Estimates, from a fitted model

Columns: ML-estimated highest phonon frequency [cm-1]; ML-estimated characteristic Debye temperature [K]
V2PbC = 630 300
Rb2LiInCl6 = 320 210
Cs2ReH6 = 1800 150
C0.75O0.25 = 2200 420
Ti15Al3Si3C8 = 670 740
Zn(GeN)2 (Pn-3m) = 710 430
LiLaWCl10 = 440 170
BBrF6 = 1100 200
EuFe3B4O12 = 1300 540
Cs2LiGdCl6 = 280 190
Ba0.98Nd0.02O = 170 280
CeIBi2 = 130 140
HfFeBiPbO6 = 690 320
Fe2.86Ti0.14O4 = 660 530
Rb3La13S21 = 330 260
HReO4 (I41/a) = 1800 220
Li0.5Na0.5CNO = 2200 340
Ta5Sn3 = 230 250
Sr10In6TcI6O18 = 690 270
In1.95Sn0.05O3 = 660 420
GeSe0.03Te0.97 = 150 210
TbGd(AsO4)2 = 890 410
PdRu = 220 410
CsLaMo2S8 = 510 190
NaAlH2GeO5 = 2200 480
Sr3Ta2ZnO9 = 840 360
Ca2Bi0.75B0.25ClO3 (P21/c) = 1000 300
Nd2MnZnO6 (P21/c) = 650 420
RbFe(MoS4)2 = 510 200
K2Li2Cr4As4O21 = 1000 390
Mn3FeAs3 = 270 300
SeOCl4 = 810 140